Estimates, from a fitted model

ML-estimated band gap energy [eV]:
BeLu<sub>2</sub>O<sub>4</sub>, 5.68
Sn<sub>0.9</sub>Ge<sub>0.1</sub>O<sub>2</sub>, 3.84
Ba<sub>4</sub>Ge<sub>2</sub>O<sub>7</sub>Si<sub>2</sub>, 2.87
O<sub>11</sub>P<sub>2</sub>Tl<sub>4</sub> (space group #2), 2.56
Se0.1S0.9, 2.42
K<sub>0.2</sub>Na<sub>0.8</sub>ErP<sub>2</sub>S<sub>6</sub>, 2.81
SiZn<sub>2</sub>, 0.90
CdGe<sub>2</sub>K<sub>2</sub>Se<sub>6</sub>, 2.19
Ho<sub>3</sub>O<sub>4</sub>S<sub>3</sub>Sb, 2.23
Mg<sub>0.1</sub>Ba<sub>1.9</sub>GeTe<sub>2</sub>Se<sub>2</sub>, 1.40
Ba<sub>2</sub>Co<sub>0.98</sub>Fe<sub>0.02</sub>WO<sub>6</sub>, 2.43
Br<sub>2</sub>CsSbTe<sub>6</sub>, 1.18
AlNaO<sub>6</sub>Ti<sub>2</sub>, 3.66
K2La2As2S9, 2.62
KAl<sub>0.59</sub>Te<sub>1.41</sub>O<sub>6</sub>, 2.98
Ba3In2(PS4)4, 3.12
Ga<sub>0.44</sub>Cu<sub>0.5</sub>S<sub>3.56</sub>, 2.13
N<sub>0.5</sub>As<sub>0.5</sub>, 2.06
Ca2MgIn2Sb2P2, 0.91
SnHf<sub>0.93</sub>Ti<sub>0.07</sub>Se<sub>3</sub>, 0.89
Mo<sub>0.97</sub>Re<sub>0.03</sub>Se<sub>2</sub>, 1.43
Ga<sub>2</sub>PbS<sub>6</sub>Sn, 2.08
Rb5InSe4, 2.63
Ag<sub>6</sub>As<sub>2</sub>Li<sub>9</sub>S<sub>17</sub>Sb<sub>3</sub>, 2.07
Lu<sub>0.42</sub>Tm<sub>0.58</sub>PO<sub>4</sub> (space group #141), 8.36
Ba0.9Cd0.1Ga2GeS6, 3.30
Na4Mg(SnS3)2, 2.41
Y2Al4O9, 6.46
Cu<sub>2</sub>ZnSn<sub>0.62</sub>Ge<sub>0.38</sub>S<sub>4</sub>, 1.68
Y2Cu0.6Co0.4MnO6, 1.38
BaPd(TaO3)4 (space group P1), 2.37
YbMg<sub>1.8</sub>Zn<sub>0.2</sub>Bi<sub>2</sub>, 0.21